I41/amd HfSiO4(110) on F-43m GaSb(100) by ML-r2SCAN+rVV10 (remark: this method failed a lab check) → interfacial work of separation 0.44 J/m²
InNbO4(010)/Hf(0001) stack by ML-r2SCAN+rVV10 (remark: this method failed a lab check) → interfacial work of separation 3.70 J/m²
Fm-3m CoSi2(111) on P63/mmc Ru(10-10) by ML-r2SCAN+rVV10 (remark: this method failed a lab check) → interfacial work of separation 4.49 J/m²
Fm-3m YSb(100) on P63/mmc Zr(10-10), fit 2 by ML-r2SCAN+rVV10 (remark: this method failed a lab check) → interfacial work of separation 2.13 J/m²
NaCl(100)/CsBr(100) stack by ML-r2SCAN+rVV10 (remark: this method failed a lab check) → interfacial work of separation 0.21 J/m²
Ni(110)/Ar(111) stack by ML-r2SCAN+rVV10 (remark: this method failed a lab check) → interfacial work of separation 0.22 J/m²
AuZn(110)/GdGaO3(001) stack by ML-r2SCAN+rVV10 (remark: this method failed a lab check) → interfacial work of separation 1.36 J/m²
Pnma GdScO3(100) on R-3m NaScO2(0001) by ML-r2SCAN+rVV10 (remark: this method failed a lab check) → interfacial work of separation 0.97 J/m²
Fm-3m ScSb(100) on P63/m Nb3Se4(10-10) by ML-r2SCAN+rVV10 (remark: this method failed a lab check) → interfacial work of separation 0.98 J/m²
Rb2PtCl6(110)/BaSnO3(110) stack by ML-r2SCAN+rVV10 (remark: this method failed a lab check) → interfacial work of separation 0.46 J/m²
KAuO2(010)/Cs2O(10-14) stack by ML-r2SCAN+rVV10 (remark: this method failed a lab check) → interfacial work of separation 0.52 J/m²
CaHCl(001)/hexagonal CdS(10-10) stack by ML-r2SCAN+rVV10 (remark: this method failed a lab check) → interfacial work of separation 0.27 J/m²